# ML estimates (not first-principles results)

According to ML-DFT (r2SCAN), Au2RhGe2 (P4/mbm, no. 127) has a mean acoustic wave velocity of 1.66 km/s.